# Values estimated by a neural network for possibly hypothetical materials (not first-principles results)

[ML-r²SCAN+rVV10] amorphous 40.7HfO2–35.8SiO2–13.6Y2O3–9.9Al2O3 (mol%) (remark: a learned potential made the glass): density (d) = 5.6 g/cm^3
[ML-r²SCAN+rVV10] a-Si24Ge4Sb5Te67 (remark: a learned potential made the glass): density (d) = 4.7 g/cm^3
[ML-r²SCAN+rVV10] amorphous Zn42La30Sn28 oxide (remark: a learned potential made the glass): density (d) = 6.2 g/cm^3
[ML-r²SCAN] amorphous Co49B35Mn16 (remark: a learned potential made the glass): density (d) = 7.5 g/cm^3
[ML-r²SCAN+rVV10] amorphous Ga19Te65Se16 (remark: a learned potential made the glass): density (d) = 5.4 g/cm^3
[ML-r²SCAN+rVV10] amorphous Zr83Al11La6 oxynitride with 50% N (remark: a learned potential made the glass): density (d) = 5.4 g/cm^3
[ML-r²SCAN+rVV10] a-Ge46As17Se37 (remark: a learned potential made the glass): density (d) = 4.8 g/cm^3
[ML-r²SCAN] amorphous Mo37B45N12W6 (remark: a learned potential made the glass): density (d) = 8.4 g/cm^3
[ML-r²SCAN] a-W64Fe25B7Te4 (remark: a learned potential made the glass): density (d) = 15.6 g/cm^3
[ML-r²SCAN+rVV10] amorphous Si51Ca25Mo18Ti6 oxide (remark: a learned potential made the glass): density (d) = 3.2 g/cm^3
[ML-r²SCAN+rVV10] a-Sn13As2Se80Te5 (remark: a learned potential made the glass): density (d) = 4.6 g/cm^3
[ML-r²SCAN+rVV10] amorphous Si15Te47S38 (remark: a learned potential made the glass): density (d) = 4.0 g/cm^3
[ML-r²SCAN+rVV10] a-Si0.41Hf0.31Al0.28O0.835N0.683 (remark: a learned potential made the glass): density (d) = 5.4 g/cm^3
[ML-r²SCAN+rVV10] amorphous 65.4HfO2–18.9Y2O3–6.9Al2O3–8.8TiO2 (mol%) (remark: a learned potential made the glass): density (d) = 7.3 g/cm^3
[ML-r²SCAN] amorphous Fe47B33Hf20 (remark: a learned potential made the glass): density (d) = 9.5 g/cm^3
[ML-r²SCAN] Fe75Mo10Zr11Co4 metallic glass (remark: a learned potential made the glass): density (d) = 7.9 g/cm^3
[ML-r²SCAN] a-Si81B13Ti6 (remark: a learned potential made the glass): density (d) = 3.8 g/cm^3
[ML-r²SCAN+rVV10] a-Si0.46Al0.31La0.12Hf0.11O0.784N0.668 (remark: a learned potential made the glass): density (d) = 4.3 g/cm^3
[ML-r²SCAN+rVV10] amorphous 64HfO2–28SiO2–8ZrO2 (mol%) (remark: a learned potential made the glass): density (d) = 7.1 g/cm^3
[ML-r²SCAN+rVV10] amorphous S14Ti29P22Te35 (remark: a learned potential made the glass): density (d) = 4.6 g/cm^3
[ML-r²SCAN+rVV10] amorphous 58TiO2–42ZnO (mol%) (remark: a learned potential made the glass): density (d) = 4.6 g/cm^3
[ML-r²SCAN+rVV10] amorphous Sb53Ge11Se36 (remark: a learned potential made the glass): density (d) = 5.5 g/cm^3
[ML-r²SCAN+rVV10] a-Ge25Ag16Te59 (remark: a learned potential made the glass): density (d) = 6.1 g/cm^3
[ML-r²SCAN+rVV10] amorphous 28.5P2O5–54SiO2–17.5Bi2O3 (mol%) (remark: a learned potential made the glass): density (d) = 4.0 g/cm^3
[ML-r²SCAN+rVV10] amorphous Ga21Te6Se73 (remark: a learned potential made the glass): density (d) = 4.6 g/cm^3
[ML-r²SCAN+rVV10] a-Ge30Se39Te31 (remark: a learned potential made the glass): density (d) = 4.7 g/cm^3
[ML-r²SCAN+rVV10] amorphous 45.3La2O3–25.6Sc2O3–29.1ZrO2 (mol%) (remark: a learned potential made the glass): density (d) = 5.6 g/cm^3
[ML-r²SCAN+rVV10] amorphous 56.8Ta2O5–20.8SiO2–19.2TiO2–3.2Ga2O3 (mol%) (remark: a learned potential made the glass): density (d) = 6.4 g/cm^3
[ML-r²SCAN+rVV10] amorphous Si52B48 oxynitride with 23% N (remark: a learned potential made the glass): density (d) = 2.2 g/cm^3
[ML-r²SCAN+rVV10] a-Te16S64Sb20 (remark: a learned potential made the glass): density (d) = 3.8 g/cm^3
[ML-r²SCAN+rVV10] amorphous Ga49Ca31Si20 oxide (remark: a learned potential made the glass): density (d) = 3.8 g/cm^3
[ML-r²SCAN+rVV10] a-B0.58Si0.42O0.437N0.849 (remark: a learned potential made the glass): density (d) = 2.4 g/cm^3